Al5La4Ca in P4/mmm, #123
functional: ML-DFT-r2SCAN
small-sphere absorption in water over the 400–700 nm range: 14.6 μm²/μm³

ZnInGaAsPS in Cm
functional: ML-DFT-r2SCAN
stiffness matrix element C12: 32 GPa

Sn5ZnH3 in P63/mcm
functional: ML-DFT-r2SCAN
lowest bare plasma energy over all polarisations: 4.73 eV

Zn3BaO4 in Ama2, #40, for T = 300 K
functional: ML-DFT-r2SCAN
thermal-conductivity-weighted median phonon group velocity: 2.25 km s⁻¹

MoAl2O6 in P42/mnm, #136, (110) face
functional: ML-r2SCAN+U
height of occupied surface states above the valence-band maximum (VBM): 0.283 eV

Mn2Co2RhGeAl2 in P-4m2
functional: ML-DFT-r2SCAN
net spin moment: 1.049 μB per atom

SnIn4S8 in R3m, #160
functional: ML-DFT-r2SCAN
predicted SOC-corrected minimum direct gap: 0.80 eV

MnZn3Te4 in P-43m, #215, for T = 300 K
functional: ML-DFT-r2SCAN
median mean free path Λ of thermal energy carriers: 239 nm

In19Sn10.2Ge7.3O63.5 glass
functional: ML-r2SCAN with HSE06's shift
remark: a learned potential made the glass; this method failed a lab check
refractive index n at λ = 633 nm: 2.041

W2Tl2O7 in I41/a, #88
functional: ML-r2SCAN+U
stiffness matrix element C12: 31 GPa

VBaCsSe4 in P21/m, #11
functional: ML-r2SCAN+rVV10 shifted to the HSE06 gap
predicted E_onset − E_g: 0.182 eV

La7B6Se2F26 in C2/m, #12, for T = 300 K
functional: ML-DFT-r2SCAN
lattice thermal conductivity at a grain size of 100 nm: 1.14 W/(m·K)